| Compound | Symmetry | Case | Theory | Remark | Result |
|---|---|---|---|---|---|
| Sc6Sn24Sb29 | P-3m1 | - | ML-r²SCAN | - | formation enthalpy -0.22 eV per atom |
| Al(001) on IrO2(110) (rutile structure) | - | - | ML-r2SCAN+rVV10 | this method failed a lab check | separation work 3.93 J/m² |
| Zr8O5N3 | R-3m | - | ML-r²SCAN | - | bulk elastic modulus 225 GPa |
| Td-MoTe2–single-layer WSi2N4 interface | - | - | ML-r2SCAN+rVV10 | - | unrelaxed separation energy per unit area 0.27 J/m² |
| Zr2Ge3 | C2/c | - | ML-r²SCAN | - | predicted band gap Eg 0.00 eV |
| Zn2V3O8 | C2/m | (111) surface, from the bulk band edges | ML-r2SCAN+U | - | ionization potential (IP) 5.98 eV |
| Sc7B4Rh4W6C13 | Cmc21 | - | ML-r²SCAN | - | predicted band gap Eg 0.00 eV |
| glassy Hf0.72Na0.28O1.58 | - | - | ML-r2SCAN+rVV10 | a learned potential made the glass | energy of formation -3.48 eV per atom |
| Cs2Sb4S7 | C2/c | at 300 K | ML-r2SCAN+rVV10 | - | lattice contribution to thermal conductivity in the isotopically pure limit 0.63 W/m·K |
| Zr2Ti5 | R-3m | (10-17) surface | ML-GGA-PBEsol | - | vacuum work function 3.71 eV |
| Rh(111) deposited on ZrO2(210) (polar orthorhombic hafnia type) | - | - | ML-r2SCAN+rVV10 | this method failed a lab check | separation work 1.53 J/m² |
| NaYNi2Ge2 | Pmc21 | - | ML-r²SCAN | - | predicted band gap Eg 0.00 eV |